ML GaTe supported on VS₂ / ML-r2SCAN+rVV10 / work of adhesion W_adh for rigid separation: 0.27 J/m2
In₀.₅₆₂₅Al₀.₄₃₇₅P/In₀.₃₇₅Ga₀.₆₂₅As₀.₃₇₅P₀.₆₂₅ heterojunction, strained to InP (110) / ML-HSE06+SOC (remark: this method failed a lab check) / conduction band offset Ec(second layer) − Ec(first layer): -0.50 eV
VSi₂ contact on 3C-SiC (001) / ML-r²SCAN / interface energy E_int: 2.66 J/m2
Zn₁₂Mo₄O₁₇ (#166) / ML-r2SCAN+U / formation enthalpy: -1.61 eV/atom
VB₂ contact on Si (110), with segregated P / ML-r²SCAN / interface energy E_int: 1.18 J/m2
melt-quenched amorphous Y₀.₈₃Sc₀.₁₇O₁.₀₁₈N₀.₃₂₁ / ML-r²SCAN (remark: a learned potential made the glass) / static k value: 20.4
BaTi6O13 (C2/m) / ML-r²SCAN / r2SCAN-calculated ε_inf: 5.45
Fm-3m Au(110) on Fm-3m SrO(100) / ML-r2SCAN+rVV10 (remark: this method failed a lab check) / work of separation (WoS): 1.03 J/m2
Fm-3m Ag(100) on R-3m SrCN2(01-12), fit 2 / ML-r2SCAN+rVV10 (remark: this method failed a lab check) / work of separation (WoS): 0.62 J/m2
WMo₂Te₆ (#63) / ML-r²SCAN / r2SCAN-calculated ε_inf: 14.5
Rb3AgGe4 (Pmmn) / ML-r2SCAN+rVV10 / G: 9.9 GPa
CaWPt (121) surface (#74) / ML-r²SCAN / vacuum work function: 3.40 eV
TlTaW₂Te₆ (001) surface (#4) / ML-r2SCAN+rVV10 / surface formation energy: 0.20 J/m2
ZrTiTc (P3m1) / ML-r2SCAN+D4 / estimated VBM–CBM gap: 0.00 eV
Eu₃Ti₃NbGe₇ (100) surface (#36) / ML-r²SCAN / vacuum work function: 3.67 eV
Hf₄Ta₄Mn₃FeCo₄As₈ (#31) / ML-r²SCAN / formation enthalpy: -0.63 eV/atom
(Ge,Yb)Ox-inserted amorphous SiO₂/HfO₂ at a cation dose of 3.6×10¹⁴ cm⁻² (50% Ge, 50% Yb) / ML-r²SCAN (remark: a learned potential made the glass; this method failed a lab check; the HfO2 is largely crystalline) / ΔVt: -0.124 V
GaScCdSe3 (P21/m) / ML-r2SCAN+rVV10 / effective mass of electrons: 0.71 mₑ
Zr₂TaC₂ (#12), neutral carbon vacancy (VC), C-rich / ML-r²SCAN / formation enthalpy: 2.57 eV
V3Pt on amorphous HfO2 / ML-r²SCAN (remark: a learned potential made the glass; this method failed a lab check) / Φm,eff: 3.96 eV
La3GdHf3ZrO14 (P-1) / ML-r2SCAN+rVV10 / effective mass of electrons: 6.4 mₑ
MgCd7Se8 (F-43m), (331) surface / ML-r2SCAN+rVV10 / IP: 5.95 eV
In₇Sn₃S₂Br₁₁ (#19) / ML-HSE / estimated VBM–CBM gap: 2.25 eV
amorphous S26Zr18Se41Te15 / ML-r2SCAN+rVV10 (remark: a learned potential made the glass) / E-modulus: 24.8 GPa
melt-quenched amorphous Ni₃₂Si₄₄O₄H₂₀ (2.064 g/cc) / ML-r²SCAN (remark: a learned potential made the glass) / static k value: 13.2
solid solution of sodium in ruthenium at a temperature of 450 K / ML-r²SCAN / GB segregation free energy: -0.97 eV
melt-quenched amorphous H₄₉Si₃₄N₁₇ (2.455 g/cc) / ML-r2SCAN+rVV10 (remark: a learned potential made the glass) / E_form: -0.18 eV/atom
Sr₇H₆Pd₃I₈ (#164) / ML-r2SCAN+rVV10 / estimated VBM–CBM gap: 1.15 eV
Cs4K3H4PtAu3 (Pmmn) / ML-r²SCAN (remark: without LO-TO splitting) / top zone-centre optical mode: 1482 cm-1
Pd3Sc2 (I4/mmm), (105) surface / ML-r²SCAN / surface formation energy: 1.36 J/m2
WGe₂ contact on β-Ga₂O₃ (001) / ML-r²SCAN / interface energy E_int: 1.77 J/m2
ZrB₂ contact on c-BN (110) / ML-r²SCAN / interface energy E_int: 4.19 J/m2